# Estimates from a network trained on simulations for materials that may not exist (not calculations)

[ML-r²SCAN+rVV10] tetragonal Li₂MgSiTe₄ (space group I-4), temperature: 300: isotope-pure κ_ph at T = 300 K, averaged over directions (BTE, r2SCAN) = 4 W m-1 K-1
[ML-r2SCAN] orthorhombic AlAuNbTi(010) surface (space group Pmm2): vacuum work function = 4.3 eV